| formula | method | remark | formation energy E_f [eV per atom] |
|---|---|---|---|
| melt-quenched amorphous Sr-N-C (32 at.% N and 15 at.% C, balance Sr, 2.454 g/cc) | ML-r²SCAN+rVV10 | a learned potential made the glass | -0.58 |
| amorphous Zr25As36Te39 | ML-r²SCAN+rVV10 | a learned potential made the glass | -0.43 |
| a-Co-Fe-B (40 at.% Fe and 19 at.% B, balance Co) | ML-DFT (r2SCAN) | a learned potential made the glass | 0.02 |
| melt-quenched amorphous S-Te-Ti (36 at.% Te and 20 at.% Ti, balance S) | ML-r²SCAN+rVV10 | a learned potential made the glass | -0.53 |
| melt-quenched amorphous Te-Se-S-Ge (30 at.% Se, 20 at.% S and 16 at.% Ge, balance Te) | ML-r²SCAN+rVV10 | a learned potential made the glass | -0.06 |
| melt-quenched amorphous SiZrON (33.9 at.% Si, 1.4 at.% Zr, 53.1 at.% O and 11.7 at.% N) | ML-r²SCAN+rVV10 | a learned potential made the glass | -2.57 |
| amorphous Ge38In36Si26 oxide | ML-r²SCAN+rVV10 | a learned potential made the glass | -2.06 |
| amorphous Ga34Zn32Si18In16 oxide | ML-r²SCAN+rVV10 | a learned potential made the glass | -2.06 |
| melt-quenched amorphous aluminum gallium zinc silicon oxide (Al0.49Ga0.26Zn0.16Si0.09O1.465) | ML-r²SCAN+rVV10 | a learned potential made the glass | -2.64 |
| amorphous Al7Te81Se12 | ML-r²SCAN+rVV10 | a learned potential made the glass | 0.01 |
| amorphous Si70C30 at 2.417 g/cm³ | ML-r²SCAN+rVV10 | a learned potential made the glass | 0.28 |
| amorphous Pd66Nb28Sn6 oxide | ML-r²SCAN+rVV10 | a learned potential made the glass | -1.67 |
| melt-quenched amorphous Se-Sb-Ge (26 at.% Sb and 25 at.% Ge, balance Se) | ML-r²SCAN+rVV10 | a learned potential made the glass | -0.11 |
| melt-quenched amorphous Ge-Hf-Sn-O (cation ratio Ge:Hf:Sn = 56:26:18) | ML-r²SCAN+rVV10 | a learned potential made the glass | -2.20 |
| a-Co-Fe-B (32 at.% Fe and 19 at.% B, balance Co) | ML-DFT (r2SCAN) | a learned potential made the glass | 0.02 |
| melt-quenched amorphous PLaON (18.9 at.% P, 14.2 at.% La, 63.5 at.% O and 3.3 at.% N) | ML-r²SCAN+rVV10 | a learned potential made the glass | -3.03 |